| Compound | Symmetry | Method | K0 [GPa] |
|---|---|---|---|
| Mg5Te4Se | I4/mmm | ML-r²SCAN | 51.9 |
| La2Bi3SbPbS10 | I-42d | ML-r²SCAN+rVV10 | 52 |
| Ba3La3TiIn7Hg6 | C2/m, #12 | ML-r²SCAN | 46.2 |
| Ra2Li2Y3Mg6N9 | P1, #1 | ML-r²SCAN | 101 |
| Sr6Ca2Hf3Ga7Cu | C2/m, #12 | ML-r²SCAN | 37.0 |
| RbLiInF5 | C2/c, #15 | ML-r²SCAN+rVV10 | 39.5 |
| LaTi6Se2 | I4mm | ML-r²SCAN | 96 |
| CsPt9AgGeAs2 | Amm2, #38 | ML-r²SCAN | 110 |
| ZnGa5Bi2As2 | R3m, #160 | ML-r²SCAN+rVV10 | 56 |
| ScTa7TlAgO21 | C2/c, #15 | ML-r²SCAN | 182 |
| MnTa12O11 | I4/mmm, #139 | ML-r²SCAN | 265 |
| La3HfPd12 | Im-3m, #229 | ML-r²SCAN | 135 |